Estimates for ideal, clean interfaces

crystal	functional	work of separation W_sep [J m-2]
cubic AlAs(111)A/hexagonal SrIn2P2(0001)	ML-predicted r2SCAN+rVV10	1.2
cubic NbN(100)/tetragonal RuO2(110)	ML-predicted r2SCAN+rVV10	3.38
hexagonal Mg(0001)/tetragonal In(110)	ML-predicted r2SCAN+rVV10	1.13
tetragonal MgGeP2(100)/orthorhombic Ta3N5(110)	ML-predicted r2SCAN+rVV10	1.12
tetragonal NbP(001)/orthorhombic PdSi(111)	ML-predicted r2SCAN+rVV10	3.78
P63/m Ti3Se4(10-10) on Pnma Ni3B(001)	ML-predicted r2SCAN+rVV10	2.31
orthorhombic W2C(101)/hexagonal MoP(10-11)	ML-predicted r2SCAN+rVV10	4.15
cubic Na2Se(111)/trigonal Mg3Sb2(10-11)	ML-predicted r2SCAN+rVV10	0.66